Task: estimate the ML-r2SCAN+U result for monoclinic Mn(BBr4)Br (C2/c, no. 15) (remark: without LO-TO splitting).
Answer: ω_max(Γ) 659 cm-1

Task: estimate the ML-HSE06+SOC result for the cadmium sulfide/Ga0.3125Al0.6875As0.875P0.125 heterojunction, coherently strained to (001)-oriented InP (remark: this method failed a lab check).
Answer: valence-band offset (CdS minus Ga0.3125Al0.6875As0.875P0.125) -1.2 eV

Task: estimate the ML-DFT (r2SCAN) result for tetragonal HfNbAl2 (P4/mmm, no. 123).
Answer: plasma frequency 5.6 eV

Task: estimate the ML-hybrid DFT (HSE06) result for rhombohedral PbTi7O16 (R-3m, no. 166).
Answer: predicted band-gap energy 3.0 eV

Task: estimate the ML-DFT (r2SCAN) result for a dilute Ti dopant in hexagonal Al (aluminum) (P63/mmc, no. 194).
Answer: dissolution energy from the elemental solute -1.1 eV

Task: estimate the ML-r2SCAN+rVV10 result for amorphous tin-arsenic-selenium (15 at.% Sn, 3 at.% As and 82 at.% Se) (remark: a learned potential made the glass).
Answer: mass density (ρ) 4.5 g/cm3

Task: estimate the ML-r2SCAN on a learned potential's paths result for sulfur diffusion via vacancies in hexagonal Zr3S4 (P63/m, no. 176) (path: the easiest).
Answer: migration energy barrier 2.3 eV

Q: What does ML-DFT (r2SCAN) give for cubic TlBaHfTaO6 (F-43m, no. 216)?
A: The predicted band-gap energy is 2.4 eV.